compound; space group; functional; incompressibility [GPa]
ThSc3P4; Cmmm, orthorhombic; ML-r2SCAN+rVV10; 107
Hf6ZrSnO16; P-42m, tetragonal; ML-r²SCAN; 201
Se4H8I4O2Sn; Pbcn, orthorhombic; ML-r2SCAN+rVV10; 12.9
LiYMo6S8; P-1; ML-r2SCAN+rVV10; 88